# Properties predicted by machine learning (not first-principles results)

With ML-r2SCAN+rVV10 with HSE06 band edges, we obtain for Si on B's site in K21Rb6HgB7Se25 (space group P21/m) (remark: further charges may be stable) an acceptor level (-1/0) above E_v of 1.78 eV.
Calculations on Rh on Hf's site in Hf2ZrS6 (space group C2/m) with ML-DFT-HSE06 (remark: further charges may be stable) yield an acceptor level (-1/0) above E_v of 0.53 eV.
With ML-DFT-HSE06, we obtain for V on As's site in BAs (space group F-43m) (remark: further charges may be stable) an acceptor level (-1/0) above E_v of 0.79 eV.
With ML-DD-RSH-CAM, we obtain for K substituting for Ba (K_Ba) in Sn₂Ba₅As₆ (space group Pbam, orthorhombic) (remark: further charges may be stable) an acceptor level (-1/0) above E_v of 0.02 eV.
Calculations on a H vacancy (V_H) in Cd₂MoO₆H₂ (space group C2/c, monoclinic) with ML-DFT-HSE06 (remark: further charges may be stable) yield an acceptor level (-1/0) above E_v of 1.84 eV.
Calculations on F substituting for S (F_S) in InCuOS (space group P2₁2₁2₁, orthorhombic) with ML-DD-RSH-CAM (remark: further charges may be stable) yield an acceptor level (-1/0) above E_v of 1.55 eV.
Calculations on a Sn vacancy (V_Sn) in Sn₃CaSr₂Se₉ (space group P2₁, monoclinic) with ML-r2SCAN with HSE06 band edges (remark: further charges may be stable) yield an acceptor level (-1/0) above E_v of 1.45 eV.
With ML-r2SCAN+rVV10 with HSE06 band edges, we obtain for P on Se's site in GaSe (space group P-6m2) (remark: further charges may be stable) an acceptor level (-1/0) above E_v of 0.10 eV.
Calculations on the Lu self-interstitial (Luᵢ) in LuYO₃ (space group Pnma, orthorhombic) with ML-r2SCAN with HSE06 band edges (remark: further charges may be stable) yield an acceptor level (-1/0) above E_v of 5.32 eV.
With ML-r2SCAN with HSE06 band edges, we obtain for Al on the Ca site (Al_Ca) in monocalcium aluminate (space group P2₁/m, monoclinic) (remark: further charges may be stable) an acceptor level (-1/0) above E_v of 5.28 eV.
Calculations on a substitutional platinum impurity at the dysprosium site in Dy(IO3)3 (dysprosium(III) iodate) (space group P2_1/c, monoclinic) with ML-DD-RSH-CAM (remark: further charges may be stable; 4f levels left out) yield an acceptor level (-1/0) above E_v of 3.08 eV.
With ML-r2SCAN with HSE06 band edges, we obtain for a H vacancy (V_H) in Rb₂Bi(H₂P₂O₇)₂·2H₂O (space group P1̄, triclinic) (remark: further charges may be stable) an acceptor level (-1/0) above E_v of 1.51 eV.
With ML-r2SCAN+rVV10 with HSE06 band edges, we obtain for Li substituting for Hg (Li_Hg) in ordered Hg₀.₂₅Cd₀.₇₅S (space group P4̄3m, cubic) (remark: further charges may be stable) an acceptor level (-1/0) above E_v of 0.09 eV.
With ML-DFT-HSE06, we obtain for N substituting for O (N_O) in yttrium niobate (space group C2/c, monoclinic) (remark: further charges may be stable) an acceptor level (-1/0) above E_v of 1.86 eV.
Calculations on Mg on Sc's site in Ba2ScTaO6 (space group Fm-3m) with ML-r2SCAN with HSE06 band edges (remark: further charges may be stable) yield an acceptor level (-1/0) above E_v of 0.62 eV.
With ML-DFT-HSE06, we obtain for S on the Bi site (S_Bi) in Bi₂BeS₄ (space group P312, trigonal) (remark: further charges may be stable) an acceptor level (-1/0) above E_v of 0.66 eV.